Machine-learning estimates, not calculations

We ran ML-estimated DFT-HSE06 on H_i–Ti_Hf in HfO2 (hafnium(IV) oxide) in Pca21 and found that its association energy for Ti_Hf^1- + H_i^1- → (Ti_Hf–H_i)^2- (isolated defects minus complex) is 0.03 eV.
We ran ML-predicted DFT-HSE06 on interstitial F next to interstitial Li in 4H-SiC in P63mc and found that its association energy for neutral pair from neutral constituents (isolated defects minus complex) is 4.23 eV.
We ran ML-estimated DFT-HSE06 on Be_i–Pd_Si in diamond cubic elemental silicon and found that its association energy for Pd_Si^0 + Be_i^0 → (Pd_Si–Be_i)^0 (isolated defects minus complex) is 1.17 eV.
We ran ML-DFT-HSE06 on Sr_Hf–Ba_Hf in HfZrO4 (hafnium zirconate) in Pc (modeled as an ordered alloy) and found that its association energy for neutral pair from neutral constituents (isolated defects minus complex) is 0.97 eV.
When a vanadium interstitial paired with a Si dopant on a Ga site in cubic gallium monoarsenide is calculated with estimated DFT-HSE06, the association energy for Si_Ga^1+ + vanadium_i^1+ → (Si_Ga–vanadium_i)^2+ (isolated defects minus complex) is -0.21 eV.
We ran ML-predicted DFT-HSE06 on C on O's site next to K on Si's site in α-quartz SiO2 in P3221 and found that its association energy for C_O^2+ + K_Si^0 → (C_O–K_Si)^2+ (isolated defects minus complex) is 8.33 eV.
When Ca on Ga's site next to Y on Ga's site in beta-Ga2O3 in C2/m is calculated with surrogate DFT-HSE06 (remark: shallow levels aren't counted), the (0/1-) acceptor level above the valence band is 0.85 eV.
When vacancy-mediated P diffusion on the O sublattice in ZnO (zinc monoxide) in P63mc (wurtzite, charge state +1) is calculated with ML-estimated DFT-HSE06, the migration barrier is 2.07 eV.
We ran surrogate DFT-HSE06 on Ga_i–Cl_N in wurtzite gallium mononitride (remark: shallow levels aren't counted) and found that its (1+/0) donor level above the valence band is 3.14 eV.
When Ni migration by the interstitial mechanism in Al2O3 in R-3c (corundum, charge +3) is calculated with estimated DFT-HSE06, the migration barrier is 3.2 eV.
We ran ML-estimated DFT-r2SCAN on vacancy-mediated Ru diffusion on the C sublattice in C (carbon) in Fd-3m (diamond-cubic, charge state -2) and found that its migration barrier is 7.64 eV.
We ran surrogate DFT-HSE06 on Ta on Zr's site next to interstitial Be in monoclinic ZrO2 in P21/c and found that its association energy for Fermi level at the host's own trapped hole's level (isolated defects minus complex) is -0.25 eV.